Values estimated by a neural network for materials that may not exist (not simulated directly)

With ML-hybrid DFT (HSE06), we obtain for tetragonal LiCd₂GaS₄ [#121] an estimated E_gap of 3.01 eV. Calculations on monoclinic AlTl₇Sb₈O₃₂ [#5] with ML-G0W0 with spin-orbit coupling yield an estimated E_gap of 1.66 eV. Calculations on orthorhombic MgAl₂SiN₄ [#62] with ML-G0W0 with spin-orbit coupling yield an estimated E_gap of 6.14 eV. Calculations on monoclinic Ba₂CeNpO₆ [#11] with ML-hybrid DFT (HSE06) yield an estimated E_gap of 2.61 eV.